Surrogate-model predictions for known or invented materials (not first-principles results):

| compound | method | remark | result |
|---|---|---|---|
| Si0.0625Ge0.9375/Si0.9375Ge0.0625 on Si0.5Ge0.5(001) | ML-HSE06 with spin–orbit coupling | this method failed a lab check | barrier height for electrons going from Si₀.₀₆₂₅Ge₀.₉₃₇₅ to Si₀.₉₃₇₅Ge₀.₀₆₂₅ -0.6 eV |
| In0.1875Ga0.8125Sb/Hg0.25Cd0.75Se on InAs0.375P0.625(001) | ML-HSE06 with spin–orbit coupling | this method failed a lab check | barrier height for electrons going from In₀.₁₈₇₅Ga₀.₈₁₂₅Sb to Hg₀.₂₅Cd₀.₇₅Se -0.9 eV |